{"formula": "Sr3Ir4Zn2", "sg": "C2/m", "xc": "ML-DFT-r2SCAN", "atomisation energy per atom [eV atom⁻¹]": 4.45}